Q: What does ML-r²SCAN give for lanthanum scandium silver phosphide (LaScAgP) (space group #216)?
A: The absorption cross section per particle volume (C$_{abs}$/V) for a small sphere immersed in water, 700 to 1350 nm is 9.8 μm²/μm³.

Task: estimate the ML-r2SCAN+rVV10 shifted to the HSE06 gap result for magnesium nickel sulfide (MgNi$_{4}$S$_{5}$) (space group #187).
Answer: birefringence at a wavelength of 589 nm 0.172

Task: estimate the ML-r²SCAN result for the Fe-Nb-Ga compound FeNb$_{2}$Ga$_{2}$ (space group #156) (remark: probably metallic, and in good metals electrons carry most of the heat).
Answer: lower limit of lattice thermal conductivity 1.11 W/m·K

Task: estimate the ML-r²SCAN result for thallium lead fluoride (TlPb$_{2}$F$_{5}$) (space group #63).
Answer: conduction-band effective mass along c 0.70 m_0